Surrogate-model predictions

At the ML-estimated r2SCAN+rVV10 level, Cu(111) on top of BaS3(100) (remark: this method failed a lab check: work of separation) shows a work of separation W_sep of 1.59 J/m^2.

According to ML-estimated r2SCAN+rVV10, Si(111) on top of hexagonal ZnS(0001)A has a work of separation W_sep of 1.53 J/m^2.

According to ML-estimated r2SCAN+rVV10, Fm-3m YP(100) on P-3m1 Pr2O2Se(01-11) (remark: this method failed a lab check: work of separation) has a work of separation W_sep of 1.14 J/m^2.

At the ML-estimated r2SCAN+rVV10 level, P6/mmm ThIr5(10-10) on P6/mmm HfB2(0001) shows a work of separation W_sep of 6.15 J/m^2.

At the ML-estimated r2SCAN+rVV10 level, Fm-3m Cu(100) on Cmce LaOS(110) (remark: this method failed a lab check: work of separation) shows a work of separation W_sep of 1.1 J/m^2.

According to ML-estimated r2SCAN+rVV10, TiH2(112) on top of AlTaO4(010) (remark: this method failed a lab check: work of separation) has a work of separation W_sep of 1.67 J/m^2.

According to ML-estimated r2SCAN+rVV10, Ga(100) on top of LaCu2(0001) has a work of separation W_sep of 2.63 J/m^2.

At the ML-estimated r2SCAN+rVV10 level, TaMoN(001) on top of KAs(001) (remark: this method failed a lab check: work of separation) shows a work of separation W_sep of 0.46 J/m^2.

At the ML-estimated r2SCAN+rVV10 level, TiC(100) on top of ZnGa2O4(100) (remark: this method failed a lab check: work of separation) shows a work of separation W_sep of 1.49 J/m^2.

According to ML-estimated r2SCAN+rVV10, Fm-3m Ag(111) on P63/mmc Ru(10-10) has a work of separation W_sep of 2.98 J/m^2.

At the ML-estimated r2SCAN+rVV10 level, MoB(001) on top of YGe(010) shows a work of separation W_sep of 2.94 J/m^2.

According to ML-estimated r2SCAN+rVV10, CoGe2(201) on top of Y3Ge4(001) has a work of separation W_sep of 2.21 J/m^2.